Ga2Te2S (space group No. 109), tellurium antisite on the gallium site, in the growth regime where the defect forms most readily by ML-r2SCAN+rVV10 with HSE06 band edges (remark: further charges may be stable) → formation energy with Fermi level in mid gap 1.58 eV
Tm2Ti2O7 (space group Fd-3m), Mn on Ti's site, in the growth that favours it most by ML-r2SCAN with HSE06 band edges (remark: further charges may be stable) → formation energy with Fermi level in mid gap -0.05 eV